Surrogate-model predictions

ML-r2SCAN+rVV10 predicts that Pnma Ni2Si(101) on P-3m1 BaMg2Bi2(10-11) (remark: this method failed a lab check: work of separation) has a W_sep of 1.4 J/m^2.
ML-r2SCAN+rVV10 predicts that a Ni(110)/CoAl(110) stack has a W_sep of 4.2 J/m^2.
ML-r2SCAN+rVV10 predicts that Fd-3m LaNi2(100) on P6/mmm BaAg5(11-21) has a W_sep of 2 J/m^2.
ML-r2SCAN+rVV10 predicts that R-3m Ti5Al2C3(0001) on R-3m Sr3P2O8(0001) (remark: this method failed a lab check: work of separation) has a W_sep of 0.68 J/m^2.
ML-r2SCAN+rVV10 gives Al-terminated V2AlC(0001) covered by La(001) (remark: this method has passed no lab check, and failed one on pairs that react) a W_sep of 2.24 J/m^2.
ML-r2SCAN+rVV10 gives Fm-3m Ca(100) on Pnma ThS2(100) (remark: this method failed a lab check: work of separation) a W_sep of 1.69 J/m^2.
ML-r2SCAN+rVV10 gives a HfIr3(111)/SrCl2(111) stack (remark: this method failed a lab check: work of separation) a W_sep of 0.73 J/m^2.
ML-r2SCAN+rVV10 gives a TiSb2(110)/hexagonal MoS2(0001) stack (remark: this method failed a lab check: work of separation) a W_sep of 0.45 J/m^2.
ML-r2SCAN+rVV10 predicts that a WP2(021)/NdTe(100) stack has a W_sep of 1.71 J/m^2.
ML-r2SCAN+rVV10 predicts that a Mo5Si3(101)/Tc(0001) stack has a W_sep of 5.06 J/m^2.
ML-r2SCAN+rVV10 gives Cmcm BaPd(010) on P213 CoSi(111) a W_sep of 2.15 J/m^2.
ML-r2SCAN+rVV10 predicts that a TaTe4(100)/LaSn3(100) stack has a W_sep of 1.15 J/m^2.